Learned estimates of DFT results for known or invented materials (not calculations):

| Crystal | Theory | Contact potential [eV] |
|---|---|---|
| Ag(100)/CrB(010) stack, lattice match 3 | ML-r²SCAN+rVV10 | 0.0 |
| I4/mmm In(101) on Cmc21 MoP2(111) | ML-r²SCAN+rVV10 | -0.8 |
| NiSb(10-11)/TiSi2(111) (Fddd) stack | ML-r²SCAN+rVV10 | -0.1 |
| Ir3Si(101)/WN(10-10) stack | ML-r²SCAN+rVV10 | 0.2 |
| monoclinic MoTe2(001)/Au(111) stack | ML-r²SCAN+rVV10 | -0.5 |
| Im-3m Li(110) on Fd-3m LaRu2(111) | ML-r²SCAN+rVV10 | 0.4 |
| WN(0001)/PdCoO2(01-12) stack | ML-r²SCAN+rVV10 | 0.2 |
| Pt(111)/In(001) stack | ML-r²SCAN+rVV10 | 1.8 |
| TaN(10-10) (P-62m)/Ni3N(0001) stack | ML-r²SCAN+rVV10 | -1.3 |
| CoPt(001)/ZrSi2(010) stack | ML-r²SCAN+rVV10 | 0.0 |
| Fd-3m YRh2(111) on Fm-3m NbN(100), fit 2 | ML-r²SCAN+rVV10 | 0.4 |
| TiW(110) [bcc (110)]/Pt(111) stack, lattice match 2 | ML-r²SCAN+rVV10 | -1.1 |